Surrogate-model predictions for real and hypothetical materials.

Q: What does ML-r2SCAN+rVV10 give for AgInTeSe [Pna21]?
A: The incompressibility is 47.8 GPa.

Q: What does ML-r2SCAN give for Ba3In8Ga3 [C2/m]?
A: The incompressibility is 40.2 GPa.

Q: What does ML-r2SCAN give for FeNi<sub>4</sub>Ga<sub>6</sub> [No. 71]?
A: The incompressibility is 148 GPa.

Q: What does ML-PBEsol give for Ca<sub>3</sub>Y<sub>4</sub>Zr<sub>8</sub>Pd<sub>16</sub>Pt [No. 36]?
A: The incompressibility is 114 GPa.

Q: What does ML-r2SCAN give for TiAuIn<sub>2</sub> [No. 123]?
A: The incompressibility is 104 GPa.

Task: estimate the ML-r2SCAN result for NbInPd<sub>2</sub>Au<sub>2</sub> [No. 62].
Answer: incompressibility 157 GPa

Q: What does ML-PBEsol give for LiCr<sub>11</sub>Pt<sub>24</sub> [No. 5]?
A: The incompressibility is 245 GPa.

Task: estimate the ML-PBEsol result for Mn2CuZn [I4/mmm].
Answer: incompressibility 147 GPa